Estimates only: a machine-learned model predicted what each named method would give, and no value below is a calculation or measurement. Some random noise has been added.

Modelling a single Se atom replacing Si at the plane of contact between Y (hcp) and SiGe(100) (remark: an idealized interface) with ML-r²SCAN, one finds that the interface segregation energy (lowest-energy interface site minus semiconductor bulk site) is -3.61 eV.
The value we adopt for the ML-HSE06 binding energy (positive if they attract) (between neutral defects) of the silicon vacancy adjacent to a vanadium interstitial in zinc-blende SiGe (an ordered alloy) is 3.1 eV.
Applied to W(110) bonded to Si-terminated Ti3SiC2(0001) with S at an areal density of 9.9 nm^-2 in between (remark: this method has passed no lab check, and failed one on pairs that react), ML-r2SCAN+rVV10 gives the relaxed separation energy per unit area as 0.60 J/m2.
Question: For a single In atom replacing Si at the plane of contact between VGe2 and Si(110) (remark: an idealized interface), what is the bulk-to-interface segregation energy in ML-r²SCAN? Answer: -1.2 eV.
Within the ML-HSE06 approximation, the total binding energy (energy released on assembling the neutral cluster from isolated neutral defects) for a monovacancy with one P and two Be substituted in its first shell in germanium (Ge) takes the value 2.67 eV.
ML-HSE06 pair binding energy (positive if bound) for neutral pair from neutral constituents for a platinum interstitial complexed with oxygen at the carbon position in 4H-SiC (P6₃mc, hexagonal): 3.49 eV.
[ML-HSE06] The Eb (neutral pair from neutral constituents, positive means attraction) for a Zr interstitial defect complexed with a F dopant on a Ge site in zinc-blende Si₀.₅Ge₀.₅ (an ordered alloy) is 2.9 eV.
Applied to Be on the Si sublattice at the Si(100) face beneath a layer of Pd (remark: an idealized interface), ML-r²SCAN gives the segregation energy (energy change on moving the dopant from inside the semiconductor to its most stable interface site) as about -2.1 eV.
Question: For a layer of Bi(0001) on a substrate of MoSi2(110) with N at 3/4 monolayer coverage sandwiched between them (remark: not checked against measurements), what is the relaxed work of separation in ML-r²SCAN? Answer: 0.3 J/m2.
The ML-r2SCAN+rVV10 value of the relaxed interfacial work of separation for the Rh(111)/ZrSiO4(100) boundary decorated with 8.9 atoms of Al per square nanometre (remark: this method failed a lab check: a work of adhesion's change between two substrates) is about 1.55 J/m2.
System: a S_i-Cl_i pair in α-tin(II) oxide (P4/nmm, No. 129); functional: ML-HSE06; binding energy of the complex (neutral pair from neutral constituents, positive if bound): about 0.3 eV.
For a system consisting of Y on Si's site next to interstitial Ru in zinc-blende SiGe (F-43m, an ordered alloy), the ML-HSE06 binding energy (positive if they attract) (between neutral defects) is 2.4 eV.
The E_b (positive means attraction) for neutral defects for Bi on Ge's site next to S on Ge's site in diamond-cubic Ge (Fd-3m), according to ML-HSE06, is about 1.4 eV.
Here the total binding energy (energy released on assembling the neutral cluster from isolated neutral defects) for a dopant-vacancy complex of composition Be2SbV in silicon-I is given by ML-HSE06 as about 5.04 eV.
